Task: estimate the ML-r²SCAN+rVV10 result for C16H17N3O2 in C2/m.
Answer: heat of formation -0.12 eV per atom

Task: estimate the ML-DFT-HSE06 result for InSb3Se6 in R-3m.
Answer: predicted band gap Eg 0.38 eV

Task: estimate the ML-r²SCAN+rVV10 result for a BaSnO3(110) [Pm-3m]/CaTiO3(001) [Pnma] stack (remark: this method failed a lab check).
Answer: W_sep 2.96 J/m^2

Q: What does ML-r²SCAN+rVV10 give for KPdTe in P-6m2?
A: The predicted band gap Eg is 0.00 eV.

Q: What does ML-r²SCAN+rVV10 give for Sr4P2ICl in R-3m?
A: The effective hole mass is 3.5 mₑ.

Task: estimate the ML-r²SCAN+rVV10 result for a Cu(001)/CdF2(111) stack (remark: this method failed a lab check).
Answer: W_sep 0.85 J/m^2

Task: estimate the ML-HSE06+SOC result for Zn0.125Mg0.875S0.3125Se0.6875/Cd0.3125Mg0.6875S on InP(001) (remark: this method failed a lab check).
Answer: Ev(Zn0.125Mg0.875S0.3125Se0.6875) - Ev(Cd0.3125Mg0.6875S) 0.25 eV

Task: estimate the ML-DFT-r2SCAN result for SiO2-B2O3-Y2O3 glass (molar ratio 64.9:31.8:3.4) (remark: a learned potential made the glass).
Answer: static relative permittivity εr 4.15